Machine-learning estimates, not calculations

Within ML-estimated r2SCAN+rVV10, the Pb(111)–CaCO3(10−14) interface (remark: this method failed a lab check: a work of adhesion's change between two substrates) is found to have a work of separation of 0.35 J/m².
orthorhombic Mo2C(010)/cubic LaNi2(110) was studied in ML-estimated r2SCAN+rVV10, where its work of separation equals 3.68 J/m².
Within ML-estimated r2SCAN+rVV10, cubic ScPt(110)/rhombohedral CsICl2(10-11) (remark: this method failed a lab check: work of separation) is found to have a work of separation of 2.13 J/m².
rhombohedral TeO3(01-12)/orthorhombic Sr3SiO(010) was studied in ML-estimated r2SCAN+rVV10, where its work of separation equals 5.09 J/m².